Sr4Zn14Ni3AgAu8 [P4mm]; ML-r2SCAN meta-GGA; estimated E_g 0.0 eV
CaPd6As4 [P4/mmm]; ML-r2SCAN meta-GGA; estimated E_g 0.0 eV
Mn2Pd2Al [I4/mmm]; ML-r2SCAN meta-GGA; estimated E_g 0.0 eV
La2WIr3Zn4 [P-4m2]; ML-r2SCAN meta-GGA; estimated E_g 0.0 eV